At the ML-r2SCAN+rVV10 level, Sr₂CaGeSe₄ in P2/m (remark: without LO-TO splitting) shows a highest zone-center phonon of 213 cm-1.
According to ML-r2SCAN+rVV10, Fm-3m MgS(100) on Cmcm BaCu4S3(010) (remark: this method failed a lab check) has a work of separation of 0.47 J/m².